| Formula | Space group | System | Theory | Result |
|---|---|---|---|---|
| Mo8RuZn | C2/m | (010) surface | an ML model of the study of adsorption in HSE06 (starting from r²SCAN's structures) | HSE06 adsorption energy of OH -1.37 eV |
| ClCrO4 | Cmcm | (001) face | an ML model of the study of adsorption in HSE06+D4 (starting from r²SCAN's structures) | OH adsorption energy (HSE06+D4) 1.21 eV |
| Nd4SmTbTa2N8 | C2/m | (241) face | ML-RPBE | DFT (RPBE) adsorption energy for N* 0.32 eV |
| Co3RhIrB4Al | C2 | (011) face | ML-RPBE | *OH adsorption energy ΔE from RPBE -0.73 eV |
| TmFe2B2 | I4/mmm | (001) face | ML-RPBE | DFT (RPBE) adsorption energy for H* -0.66 eV |
| Ag2BiTeO6 | R-3 | (0001) face | ML-RPBE | *CO adsorption energy ΔE from RPBE -0.40 eV |
| AcSi2 | P-4n2 | (103) face | ML-RPBE | DFT (RPBE) adsorption energy for H* -0.07 eV |
| PtIr3B3 | R-3 | (11-20) face | ML-RPBE | DFT (RPBE) adsorption energy for O* -0.22 eV |
| Al2SnS4 | I422 | (116) face | an ML model of the study of adsorption in HSE06 (starting from r²SCAN+rVV10's structures) | oxygen adsorption energy calculated with the HSE06 hybrid functional 1.04 eV |
| TlRh2O4 | Fd-3m | (111) face | ML-RPBE | DFT (RPBE) adsorption energy for Cl* -1.29 eV |
| Cr3PtCl8 | P2/m | (110) face | ML-RPBE | DFT (RPBE) adsorption energy for H* 0.25 eV |
| Sr4Nb25O40 | P2/m | (001) surface | an ML model of the study of adsorption in HSE06 (starting from r²SCAN's structures) | HSE06 adsorption energy of CO -0.77 eV |